Estimates, from a fitted model

Columns: ML-estimated effective mass of electrons [m₀]; ML-estimated CTE [10⁻⁶/K]; ML-estimated enthalpy of formation ΔH_f [eV/atom]; ML-estimated modulus of rigidity [GPa]
Pb0.9Eu0.1O: 0.53 17.0 -1.4 18.7
Bi4Si3Te12: 0.172 15.5 -0.18 15.4
Cd1.45In1.1Sn0.405Sr0.045O4: 0.206 9.9 -1.7 52
KSrP: 0.240 22.0 -0.9 15.8
Rb4ZnAs2: 0.257 30.9 -0.53 6.7
triclinic Pd2(H4TeO6)(H6TeO6)·2H2O (#2): 3.56 21.3 -1.0 15.3
InAs0.19Sb0.81: 0.0156 4.9 -0.17 23.3
Pb0.6Sn0.4Se: 0.055 20.2 -0.47 26.6
CaInGaO4: 0.312 8.8 -2.5 55
LiInMo1.6Ta0.4O8: 4.59 12.1 -2.2 36.2
Pd0.96Pt0.04O2: 0.461 6.6 -0.40 74
Cd0.1Be0.9S: 0.54 7.4 -1.1 52
In0.56Ga0.44N: 0.115 4.5 -0.34 78
BaLa2Se4: 0.62 13.9 -2.3 27.4
SrGa2S4: 0.466 12.8 -1.4 24.3
Ti3N4: 0.487 8.9 -1.6 153
Hg0.95Sn0.05Se: 0.051 7.7 -0.24 14.4
Sn0.5Ca0.5Se: 0.202 16.3 -1.3 25.3
Ba3Al2P4: 0.80 11.4 -1.2 27.5
sphalerite-type CuF: 0.65 9.5 -1.2 13.2
K2TcBr6: 1.41 33.9 -1.3 7.4
rhombohedral ScI3 (#148): 2.40 25.1 -1.4 9.5
SmBiI3Br3: 0.75 26.6 -1.2 7.6
Ga3N4: 0.219 5.1 -0.45 102
ZnCoF5: 16.0 14.1 -2.3 32.9
Cs0.05Rb0.95PbCl3: 0.70 29.3 -1.6 8.6
Tl0.8In0.2Cl: 0.428 27.2 -1.0 8.5
BiTeF: 0.227 20.1 -1.1 13.3
Cs3DyV2O8: 1.65 18.4 -2.8 23.6
CrKTe2: 0.466 17.7 -0.74 21.4
Na2Li4Se3: 0.302 30.2 -1.4 22.0
Tb2ZnS4: 0.59 8.5 -2.0 28.7